Zn3BeSe4 (space group P-43m) | ML-r2SCAN+rVV10 | longitudinal speed of sound 4.73 km/s